YSiTe3 [R-3], Y and Si on each other's sites, charge: 0 | ML-DFT (r2SCAN) | energy to exchange two nearby atoms 2.8 eV